Surrogate-model predictions

crystal	symmetry	system	method	result
monoclinic HfO2	P21/c	Si on the Hf site beside an Ag_Hf substitution	ML-HSE06	binding energy of the pair in charge state 0 1.13 eV
wurtzite AlN	P63mc	Si substituting for Al paired with interstitial O	estimated HSE06	Fermi-level-dependent binding energy at the valence band's top -0.29 eV
3C-SiC	F-43m	P on Si's site next to a vacancy of Si	ML-estimated HSE06	binding energy (positive if they attract) (between neutral defects) 1.54 eV
β-Ga2O3	-	nearest-neighbour configuration of the V_O defect and Y at a site normally held by Ga	ML-predicted HSE06	binding energy (Fermi level at the host's own trapped hole's level) 0.21 eV